- TiLaAsS$_{2}$O$_{11}$ in C2/m, no. 12: ML-HSE06 hybrid DFT estimated bandgap energy 3.9 eV
- Dy3NiGaSe7 in P21/c: ML-r²SCAN and r²SCAN+rVV10 ion-clamped dielectric constant 9
- SrCTeO$_{6}$ in P$\bar{3}$1c, no. 163: ML-r2SCAN meta-GGA static ε$_{r}$ 8
- I4/m Ti5Se4(100) on Pm-3m TmAu(111): ML-r²SCAN+rVV10 (remark: this method failed a lab check) ideal work of separation (W$_{sep}$) 1.4 J m⁻²